Estimates, from a fitted model

# ML-estimated volume per atom [Å³]; ML-estimated Young modulus [GPa]
Er2C8S3Cl8O2: 23.5 13.4
Na2Cu3Sn4O12: 11.34 175
CsLaMo2Ir2O12: 14.93 87
Na3P2Rb10CCl2O11: 20.5 34.9
Mg3Ga: 20.6 58
PbO2N6H4: 11.35 21.2
H4SBr2O6: 13.66 18.8
H6P2C3IBrO: 15.64 13.1